Estimates, from a fitted model

# ML-estimated fundamental band gap [eV]; ML-estimated highest zone-centre phonon frequency [THz]
K1 P7 Si3 Zn4 = 1.77 15.1
AgBiSe$_{1.2}$S$_{0.8}$ = 0.54 6.92
Zn$_{3.96}$Cu$_{0.04}$Te$_{6}$H$_{2}$S$_{2}$O$_{23}$ = 3.82 44.1
PrCoSb$_{5}$TeO$_{12}$ = 2.50 22.6
Na$_{2}$KScS$_{3}$ (sodium potassium scandium sulfide) = 2.89 10.7
K$_{2}$PdS$_{3}$ (potassium palladium sulfide) = 1.58 12.6
La6Cr0.06Al1.94SiS14 (P3) = 2.65 16.2
Cu$_{0.9}$Bi$_{0.1}$CSI$_{0.01}$N (R3m) = 3.27 65.3